Machine-learning estimates, not calculations

Calculations on the nearest-neighbour configuration of an extra Mn atom between lattice sites and the O vacancy in monoclinic HfO2 with surrogate HSE06 (remark: shallow levels aren't counted) yield a transition level above valence band (+2/+1) of 3.4 eV.

Calculations on the 1NN complex of Lu at a site normally held by Zr with Ti on the Zr sublattice in monoclinic ZrO2 (space group P21/c) with estimated HSE06 (remark: shallow levels aren't counted) yield a transition level for +1/0 relative to the VBM of 0.44 eV.

Calculations on the Nb_Zn-Si_Zn pair in zinc-blende ZnSe with ML-estimated HSE06 (remark: shallow levels aren't counted) yield a ε(+3/+2) referenced to the valence band edge of 1.2 eV.

With surrogate HSE06, we obtain for a single Cd atom replacing Si as a nearest neighbour of a single Te atom replacing Si in diamond cubic Si (space group Fd-3m) (remark: shallow levels aren't counted) a transition level above valence band (+1/0) of 0.2 eV.

Calculations on W on Ga's site next to interstitial Cu in zinc-blende GaAs with ML-HSE06 (remark: shallow levels aren't counted) yield a transition level above valence band (+2/+1) of 0.69 eV.

With ML-estimated HSE06, we obtain for a complex of Al on the Ge site and a Be interstitial in Ge-I (remark: shallow levels aren't counted) a +1/-1 charge-state transition energy above the VBM of 0.66 eV.

With ML-estimated HSE06, we obtain for the nearest-neighbour pair of the K_i defect and La occupying one Si site in β-Si3N4 (remark: shallow levels aren't counted) a transition level above valence band (0/-2) of 5.31 eV.

Calculations on one C atom in place of a host Si atom with Br on the Si sublattice as its nearest neighbour in zinc-blende SiGe (space group F-43m) (an ordered alloy) with ML-estimated HSE06 (remark: shallow levels aren't counted) yield a location of ε(+1/0) above the valence band edge of 0.79 eV.

Calculations on a F_O substitution next to W replacing an Y atom in bixbyite Y2O3 with ML-HSE06 (remark: shallow levels aren't counted) yield a position of the +3/+2 level above the VBM of 2.69 eV.

Calculations on a B_Si substitution next to a Cd_Si substitution in α-quartz SiO2 with ML-predicted HSE06 (remark: shallow levels aren't counted) yield a ε(0/-1) referenced to the valence band edge of 1.89 eV.

With estimated HSE06, we obtain for Na on Al's site next to W on La's site in rhombohedral LaAlO3 (space group R-3c) (remark: shallow levels aren't counted) a thermodynamic charge transition level (+3/+2) from the valence band of 0.44 eV.

Calculations on a vacancy of O next to interstitial Be in hexagonal La2O3 (space group P-3m1) with surrogate HSE06 (remark: shallow levels aren't counted) yield a location of ε(+2/+1) above the valence band edge of 4.28 eV.

With estimated hybrid DFT (HSE06), we obtain for platinum incorporated on the carbon sublattice paired with vanadium incorporated on the silicon sublattice in 4H-silicon carbide (remark: shallow levels aren't counted) a charge-state transition level (2+/+) referenced to the VBM of 0.5 eV.

With ML-HSE06, we obtain for gallium in place of one nitrogen atom next to a V_O vacancy in Si2N2O (space group Cmc21) (remark: shallow levels aren't counted) a 0/-1 charge-state transition energy above the VBM of 3.97 eV.

With ML-HSE06, we obtain for an extra, interstitial Cr atom beside the As vacancy in cubic BAs (space group F-43m) (remark: shallow levels aren't counted) a ε(+1/0) referenced to the valence band edge of 0.6 eV.

With estimated HSE06, we obtain for the Ga_S-Mo_Zn pair in zinc-blende ZnS (remark: shallow levels aren't counted) a ε(+1/0) − E_V of 1.74 eV.

Calculations on As on N's site next to Y on Ga's site in wurtzite GaN (space group P63mc) with estimated HSE06 (remark: shallow levels aren't counted) yield a position of the +4/+2 level above the VBM of 0.02 eV.

Calculations on the first-neighbour pair formed by Mg on the O sublattice and the Y_Mg substitutional defect in rock-salt MgO with estimated HSE06 (remark: shallow levels aren't counted) yield a (+5/+3) level measured from the valence band maximum of 2.09 eV.

Calculations on Be on Ga's site next to interstitial Cu in monoclinic Ga2O3 with surrogate HSE06 (remark: shallow levels aren't counted) yield a ε(+2/+1) above the valence band maximum of 0.48 eV.

With ML-HSE06, we obtain for a complex of Cu at an interstitial site and interstitial N at nearest-neighbour separation in wurtzite ZnO (remark: shallow levels aren't counted) a transition level above valence band (+3/+2) of 0.03 eV.

Calculations on P on C's site next to Sc on C's site in diamond with surrogate HSE06 (remark: shallow levels aren't counted) yield a transition level above valence band (+1/0) of 1.42 eV.

Calculations on the 1NN complex of an interstitial H atom with Si on the Ca sublattice in CaF2 (space group Fm-3m) with estimated HSE06 (remark: shallow levels aren't counted) yield a location of ε(+3/+1) above the valence band edge of 4.15 eV.

With estimated HSE06, we obtain for a vacancy of O next to interstitial Ni in wurtzite BeO (space group P63mc) (remark: shallow levels aren't counted) a transition level above valence band (+4/+3) of 1.48 eV.

With surrogate HSE06, we obtain for the Be interstitial and one Re atom in place of a host Al atom on neighbouring sites in α-Al2O3 (remark: shallow levels aren't counted) a +5/+4 level, VBM-referenced of 0.6 eV.